Surrogate-model predictions

BaPd(010) on top of Bi12SiO20(100) was studied in ML-estimated r2SCAN+rVV10 (remark: this method failed a lab check: work of separation), where its separation work equals 1.28 J m-2.
PdCu3(111) on top of Al5C3N(0001) was studied in ML-estimated r2SCAN+rVV10 (remark: this method failed a lab check: work of separation), where its separation work equals 1.76 J m-2.
C2/m TiO(20-1) on R-3m CuGaO2(01-12) was studied in ML-estimated r2SCAN+rVV10 (remark: this method failed a lab check: work of separation), where its separation work equals 2.07 J m-2.
K(110) on top of K2Se(110) was studied in ML-estimated r2SCAN+rVV10 (remark: this method failed a lab check: work of separation), where its separation work equals 0.3 J m-2.
FePt(001) on top of Ta2B(001) was studied in ML-estimated r2SCAN+rVV10, where its separation work equals 5.32 J m-2.
Within ML-estimated r2SCAN+rVV10, HfB2(11-20) on top of tetragonal MoO2(001) is found to have a separation work of 3.04 J m-2.
Fm-3m LaS(100) on Fm-3m Co2MnAl(111) was studied in ML-estimated r2SCAN+rVV10, where its separation work equals 2.18 J m-2.
Pt5Se4(001) on top of GaAs(110) was studied in ML-estimated r2SCAN+rVV10 (remark: this method failed a lab check: work of separation), where its separation work equals 0.74 J m-2.
Within ML-estimated r2SCAN+rVV10, TmOI(001) on top of MgCN2(11-20) is found to have a separation work of 0.25 J m-2.
YF3(010) on top of LaP(100) was studied in ML-estimated r2SCAN+rVV10, where its separation work equals 0.54 J m-2.
Si2N2O(110) on top of GeAsSe(001) was studied in ML-estimated r2SCAN+rVV10, where its separation work equals 0.67 J m-2.
Within ML-estimated r2SCAN+rVV10, Pm-3m AuZn(110) on Fm-3m LaSb(100) is found to have a separation work of 1.39 J m-2.
Within ML-estimated r2SCAN+rVV10, I4/mcm Ir3Si(001) on Pnma Ba3GeO(010) (remark: this method failed a lab check: work of separation) is found to have a separation work of 1.69 J m-2.
Within ML-estimated r2SCAN+rVV10, Cr2AlC(0001) on top of RbLuSe2(10-14) (remark: this method failed a lab check: work of separation) is found to have a separation work of 1.32 J m-2.
FePt(001) on top of Be(0001) was studied in ML-estimated r2SCAN+rVV10, where its separation work equals 4.52 J m-2.
MoP(10-10) on top of PdSb2(111) was studied in ML-estimated r2SCAN+rVV10, where its separation work equals 2.1 J m-2.
Within ML-estimated r2SCAN+rVV10, Zr5Al3C(10-10) on top of RbNdSe2(10-11) (remark: this method failed a lab check: work of separation) is found to have a separation work of 1.1 J m-2.
Sm(0001) on top of ScS(100) was studied in ML-estimated r2SCAN+rVV10, where its separation work equals 1.53 J m-2.
Within ML-estimated r2SCAN+rVV10, CsAgO(101) on top of Ag2SO4(001) is found to have a separation work of 0.52 J m-2.
Within ML-estimated r2SCAN+rVV10, TaIr3(110) on top of hexagonal MoS2(0001) (remark: this method failed a lab check: work of separation) is found to have a separation work of 2.04 J m-2.
Within ML-estimated r2SCAN+rVV10, Ag(111) on top of MgWO4(110) (remark: this method failed a lab check: work of separation) is found to have a separation work of 0.48 J m-2.
MnSb(10-11) on top of K2PtCl4(100) was studied in ML-estimated r2SCAN+rVV10 (remark: this method failed a lab check: work of separation), where its separation work equals 0.38 J m-2.
Within ML-estimated r2SCAN+rVV10, ThOS(001) on top of Li2O(111) is found to have a separation work of 0.3 J m-2.
HoTe(100) on top of Cu2HgSiTe4(110) was studied in ML-estimated r2SCAN+rVV10 (remark: this method failed a lab check: work of separation), where its separation work equals 0.82 J m-2.